Surrogate-model predictions

ML-HSE06 gives a nearest-neighbor pair of an extra, interstitial K atom and interstitial Cr in cuprite Cu2O (remark: shallow levels aren't counted) a ε(+3/+2) − E_V of 0.15 eV.
ML-estimated HSE06 predicts that the first-neighbour pair formed by the F_i defect and Te on the O sublattice in α-quartz SiO2 [P3221] has a fixed-charge binding energy for Te_O(+1) + F_i(+1) → Te_O–F_i(+2) of 3.22 eV.
surrogate r2SCAN gives Hf migration by the vacancy mechanism in BAs [F-43m] (zinc-blende, on B's site, paired with a vacancy of B, charge +1) a migration barrier of 3.82 eV.
estimated r2SCAN predicts that the Pt interstitial carrying total charge 0 in litharge-type SnO has a hopping barrier for long-range diffusion of 0.87 eV.
estimated HSE06 predicts that Al on N's site next to Mg on Al's site in wurtzite AlN [P63mc] (remark: shallow levels aren't counted) has a 0/-1 charge-state transition energy above the VBM of 3.93 eV.
surrogate HSE06 predicts that the nearest-neighbour pair of one P atom in place of a host O atom and substitutional Br on the O site in rhombohedral LaAlO3 has a binding energy (positive if they attract) (between neutral defects) of 3.43 eV.
ML-predicted HSE06 gives B on Ga's site next to Zr on In's site in InGaZnO4 [P2/m] (an ordered alloy) a binding energy for E_F pinned at mid-gap of 0.1 eV.
ML-r2SCAN predicts that Ta_int carrying total charge +2 in CaF2 (fluorite-type) has a kinetic barrier to long-range diffusion of 2.27 eV.
ML-predicted HSE06 predicts that a vacant nitrogen site beside a silicon atom occupying a gallium site in wurtzite GaN [P63mc] has a complex binding energy for total charge +4 of -1.58 eV.
surrogate HSE06 gives the S_O substitutional defect and substitutional F on the O site on neighbouring sites in α-Al2O3 (remark: shallow levels aren't counted) a location of ε(+5/+3) above the valence band edge of 0.21 eV.
surrogate HSE06 predicts that a complex of La substituting for W and one Cu atom in place of a host W atom at nearest-neighbour separation in bulk 2H-WS2 (remark: shallow levels aren't counted) has a thermodynamic -1/-2 level above the valence band of 0.79 eV.
surrogate HSE06 gives a nearest-neighbor pair of sodium substituting for germanium and a Mn_Ge substitution in quartz-type GeO2 a binding energy (positive if they attract) (Mn_Ge(+1) + Na_Ge(+1) → Mn_Ge–Na_Ge(+2)) of 0.59 eV.